# Machine-learning estimates for known or invented materials (not first-principles results)

When a ScAlN2 (110) [wurtzite (10-10)]/CsCuO (110) stack is calculated with ML-r²SCAN+rVV10 with HSE06 band edges, the valence band offset Ev(ScAlN2) − Ev(CsCuO) is -0.72 eV.
When a RbHgF3 (110)/hexagonal GaN (11-20) stack is calculated with ML-r²SCAN+rVV10 with HSE06 band edges, the valence band offset Ev(RbHgF3) − Ev(GaN) is -0.76 eV.
When a SrO2 (001)/ScTaO4 (11-1) stack is calculated with ML-r²SCAN+rVV10 with HSE06 band edges, the valence band offset Ev(SrO2) − Ev(ScTaO4) is 1.09 eV.
When a RbO (011)/B4C (010) stack is calculated with ML-r²SCAN+rVV10 with HSE06 band edges, the valence band offset Ev(RbO) − Ev(B4C) is 0.99 eV.
We ran ML-r²SCAN+rVV10 with HSE06 band edges on a MgCl2 (0001)/BaSiO3 (001) stack and found that its valence band offset Ev(MgCl2) − Ev(BaSiO3) is -2.51 eV.
We ran ML-r²SCAN+rVV10 with HSE06 band edges on a Ca3SiO (001)/AlAs (110) stack and found that its valence band offset Ev(Ca3SiO) − Ev(AlAs) is 1.50 eV.
We ran ML-r²SCAN+rVV10 with HSE06 band edges on a RbI (100)/CdTe (100) stack, fit 2 and found that its valence band offset Ev(RbI) − Ev(CdTe) is -1.70 eV.
We ran ML-r²SCAN+rVV10 with HSE06 band edges on a tetragonal BaTiO3 (100)/SrN6 (001) stack and found that its valence band offset Ev(BaTiO3) − Ev(SrN6) is 0.03 eV.